At the ML-DFT-r2SCAN level, a-H₄₅N₄Sb₅₁ (ρ = 2.264 g/cm³) (remark: a learned potential made the glass) shows a static dielectric constant of 20.7.

At the ML-DFT-r2SCAN level, a-Al₃₅S₂₂Si₄₃ (remark: a learned potential made the glass) shows a static dielectric constant of 12.3.